Surrogate-model predictions

surrogate r2SCAN gives vacancy-mediated phosphorus diffusion in SiO2 in P3221 (α-quartz, on O's site, paired with a vacancy of O, charge +1) a migration barrier of 4.06 eV.